Estimates, from a fitted model

Table. ML-estimated C11 [gigapascals].
cubic Mg<sub>0.1</sub>V<sub>0.9</sub> (#229): 200
MnO<sub>2</sub>Si: 170
CdCl<sub>3</sub>I<sub>2</sub>Li<sub>3</sub>: 33
BaH<sub>3</sub>Na: 56
InAg6Sb3: 100
Er<sub>6</sub>N<sub>4</sub>O<sub>15</sub>: 150
CrFeRu: 310
Al<sub>3</sub>DyOs<sub>2</sub>Si<sub>2</sub>: 280